## tetragonal Nb-Mn-Ir compound NbMnIr2 (P4/mmm)
ML-r2SCAN results
largest intraband plasma frequency: 4.92 eV

## orthorhombic Ca3Ti4Co4As3P4 (Immm)
ML-r2SCAN results
largest intraband plasma frequency: 2.58 eV